Cu₃Y₁₂SiTe₃Se₇ (space group No. 10); ML-r2SCAN; plasma frequency 2.30 eV
BiAl0.5Sc0.5O3–PbHf0.25Ti0.75O3 heterointerface, strained to SrTiO3 (001); an ML model of a dielectric-dependent hybrid with spin–orbit coupling (remark: this method failed a lab check); electron barrier from the first layer into the second -0.54 eV
In(101) bonded to Al₂O₃(011̄2) (corundum type); ML-r²SCAN+rVV10 with HSE06 band edges; electron barrier 3.66 eV
interface of GaSb with MgS on a (110) GaSb substrate; ML-HSE06 with spin–orbit coupling (remark: this method failed a lab check); electron barrier from the first layer into the second 0.13 eV